monoclinic Sc8GdTb3Te4 (space group Pm)
functional: ML-r²SCAN+rVV10
DOS(E_F): 0.677 per eV per atom

trigonal RuZrAs2 (space group P-3m1)
functional: ML-r2SCAN
DOS(E_F): 0.414 per eV per atom

SmRuGe (space group I4/mmm)
functional: ML-r2SCAN
DOS(E_F): 0.470 per eV per atom

tetragonal AlAg4Mg3 (space group I4/mmm)
functional: ML-r2SCAN
DOS(E_F): 0.225 per eV per atom

monoclinic Ga2La2SbAu2 (space group C2/m)
functional: ML-r2SCAN
DOS(E_F): 0.402 per eV per atom

monoclinic Ca2Ba3Se2 (space group C2/m)
functional: ML-r²SCAN+rVV10
DOS(E_F): 0.493 per eV per atom

monoclinic ZnPt6Ir (space group C2/m)
functional: ML-r2SCAN
DOS(E_F): 1.12 per eV per atom

orthorhombic GaAg3SrB (space group Cmcm)
functional: ML-r2SCAN
DOS(E_F): 0.399 per eV per atom

cubic Rh3MoRe2Hf6 (space group Fm-3m)
functional: ML-r2SCAN
DOS(E_F): 0.418 per eV per atom

monoclinic Bi2Sr2LiO6 (space group P21)
functional: ML-r2SCAN
DOS(E_F): 0.086 per eV per atom

orthorhombic Sn2CuLa (space group Cmcm)
functional: ML-r2SCAN
DOS(E_F): 0.252 per eV per atom

hexagonal In15Fe (space group P-6m2)
functional: ML-r2SCAN
DOS(E_F): 0.458 per eV per atom

rhombohedral NiV5C2 (space group R3m)
functional: ML-r2SCAN
DOS(E_F): 0.659 per eV per atom

orthorhombic AuRuZr6 (space group Pmm2)
functional: ML-r2SCAN
DOS(E_F): 0.97 per eV per atom

tetragonal Al3AuPd4La2 (space group P-4m2)
functional: ML-r2SCAN
DOS(E_F): 0.560 per eV per atom

ZrHfSi2 (space group C2)
functional: ML-r2SCAN
DOS(E_F): 0.261 per eV per atom